# ML estimates for possibly hypothetical materials

ML-r2SCAN+rVV10 run on Ca5GeP2 (C2), (40-3) surface, from the bulk band edges finished: ionization potential = 2.96 eV
ML-r²SCAN run on amorphous Zr oxynitride with 93% N (remark: a learned potential made the glass) finished: static dielectric constant = 29.9